At the ML-DFT-r2SCAN level, Mg5BeAl8Si6C15 [Cmcm] shows a formation energy of -0.19 eV per atom.

At the ML-r2SCAN+rVV10 with HSE06 band edges level, tetragonal thulium oxyiodide (001) on rhombohedral magnesium cyanamide (01-12) (remark: 4f levels left out) shows a valence offset (film less substrate) of -0.61 eV.

At the ML-DFT-HSE06 level, amorphous La48Y44Sb8 oxide (remark: a learned potential made the glass) shows a predicted gap with tail states of 4.52 eV.

According to ML-DFT-r2SCAN, non-crystalline Si0.57Al0.43Ox (remark: a learned potential made the glass) has a formation energy of -2.97 eV/atom.

At the ML-r2SCAN+rVV10 with HSE06 band edges level, rhombohedral potassium lanthanum sulfide (10-14) on cubic aluminum antimonide (100), fit 2 shows a valence offset (film less substrate) of -2.27 eV.

According to ML-r2SCAN with HSE06's shift, non-crystalline Sc–Ge–As–Se (7 at.% Sc, 15 at.% Ge, 22 at.% As and 56 at.% Se) (remark: a learned potential made the glass; this method failed a lab check) has a predicted Tauc gap of 1.62 eV.

According to ML-DFT-HSE06, amorphous Y50Al37Si13 oxide (remark: a learned potential made the glass) has a predicted gap with tail states of 5.31 eV.

According to ML-DFT-r2SCAN, Cd2Br3 [No. 164] has an electronic permittivity by r2SCAN of 4.11.